A fitted model's guesses for materials that may not exist (not first-principles results)

Q: What does ML-r²SCAN+rVV10 give for Cmc21 Ge2ON2(110) on R-3m TlBiS2(0001) (remark: this method failed a lab check)?
A: The separation work is 0.57 J/m².

Task: estimate the ML-r2SCAN result for Ba15Y3Mg2Al6In4 in P4/mmm.
Answer: predicted band gap Eg 0.00 eV

Q: What does ML-r²SCAN+rVV10 give for Rb3PuNp2Si4Se12 in Pca2_1?
A: The modulus of elasticity in shear is 14.5 GPa.

Task: estimate the ML-HSE06 with spin-orbit coupling where it matters, over all directions result for HfSnO4 in Cmmm.
Answer: conduction-band effective mass 0.36 mₑ

Task: estimate the ML-HSE06 result for Rb2TlBiO4 in P2/c.
Answer: predicted band gap Eg 2.29 eV

Task: estimate the ML-r²SCAN+rVV10 result for the Ba3Bi2Te6(10-14) surface in R-3m.
Answer: ionisation energy 4.54 eV

Q: What does ML-r²SCAN with HSE06 band edges give for Sb_Ge in chalcopyrite BeGeP2 (remark: further charges may be stable)?
A: The transition level ε(+/0) measured from the VBM is 1.49 eV.

Q: What does ML-r²SCAN+rVV10 give for amorphous Si62Ti25Zr8P5 oxide (remark: a learned potential made the glass)?
A: The E_form is -3.05 eV/atom.

Q: What does ML-HSE06 on a learned potential's paths give for potassium hopping between interstitial positions in KLiTiO3 in Cmcm (ion charge: 2, path: the easiest)?
A: The migration energy ΔEm is 0.29 eV.

Task: estimate the ML-r²SCAN+rVV10 result for Fm-3m ZrC(100) on P-6m2 WC(10-10) (remark: this method failed a lab check).
Answer: separation work 2.78 J/m²

Q: What does ML-r²SCAN+rVV10 give for BaAlFeSnS6 in C2/c?
A: The conduction-band effective mass is 4.4 mₑ.

Q: What does ML-r2SCAN give for the cubic zirconium tungstate(210) surface in P2_13?
A: The ionisation energy is 7.88 eV.

Task: estimate the ML-r2SCAN result for Sr3Th in Pm-3m.
Answer: modulus of elasticity in shear 10.4 GPa

Q: What does ML-PBEsol give for the ScRuB(201) surface in Pmma?
A: The specific surface energy is 2.40 J/m².

Task: estimate the ML-r2SCAN result for PdSi2Al in Pmm2.
Answer: predicted band gap Eg 0.00 eV

Q: What does ML-r2SCAN give for the Ag5SiAsO7(101) surface in P2_1?
A: The ionisation energy is 5.96 eV.

Q: What does ML-HSE06 with spin–orbit coupling give for Zn0.1875Mg0.8125Se/AlAs0.6875Sb0.3125, coherently strained to (110)-oriented GaSb (remark: this method failed a lab check)?
A: The valence band offset of Zn0.1875Mg0.8125Se with respect to AlAs0.6875Sb0.3125 is -1.74 eV.

Q: What does ML-r2SCAN give for Ti5Rh in P4/mmm?
A: The B0 is 133 GPa.

Task: estimate the ML-HSE06 result for LiLuMo2O8 in I-4.
Answer: predicted band gap Eg 4.49 eV

Task: estimate the ML-r2SCAN result for non-crystalline GaGeS (atomic ratio Ga:Ge:S = 35:44:21) (remark: a learned potential made the glass).
Answer: static relative permittivity εr 18.5

Task: estimate the ML-r²SCAN with HSE06 band edges result for Nb3Ga/Si(111), with S segregation (remark: this method failed a lab check).
Answer: n-type Schottky barrier height 0.38 eV

Q: What does ML-r²SCAN+rVV10 give for monolayer Bi2Se3 on Sb(0001)?
A: The unrelaxed interfacial cleavage energy is 0.29 J/m².

Task: estimate the ML-r2SCAN result for the Mg7Ga(11-21) surface in P-6m2.
Answer: workfunction 3.76 eV

Q: What does ML-r2SCAN give for Ni3Sn4/diamond(100)?
A: The γ_int is 4.23 J/m².

Task: estimate the ML-r2SCAN result for HfWMn2 in Fm-3m.
Answer: modulus of elasticity in shear 120 GPa

Task: estimate the ML-r2SCAN result for a-ZrO2 covered by crystalline Cd3Ti (remark: a learned potential made the glass).
Answer: work of separation with slabs frozen at the interface geometry 2.02 J/m²

Task: estimate the ML-r2SCAN result for the (10-1) surface of Ba3Cu2RuO6 in C2/m.
Answer: ionisation energy 2.50 eV

Task: estimate the ML-r²SCAN with HSE06's shift result for non-crystalline Hf–Zr–Ta–O–N (15.5 at.% Hf, 10.9 at.% Zr, 8.8 at.% Ta, 44 at.% O and 20.7 at.% N) (remark: a learned potential made the glass; this method failed a lab check).
Answer: predicted Tauc optical gap 3.40 eV

Task: estimate the ML-r2SCAN result for Sr3CaSn4O12 in Pm (remark: without LO-TO splitting).
Answer: highest optical phonon frequency at Γ 744 cm^-1

Q: What does ML-r²SCAN+rVV10 give for NaTlCdBr3F in P-1?
A: The mh* is 1.72 mₑ.

Task: estimate the ML-r2SCAN result for the U4Co7B6(100) surface in Im-3m.
Answer: workfunction 3.49 eV

Task: estimate the ML-r²SCAN+rVV10 result for amorphous Ir48Sr43Fe9 oxide (remark: a learned potential made the glass).
Answer: dens. 6.69 g/cm3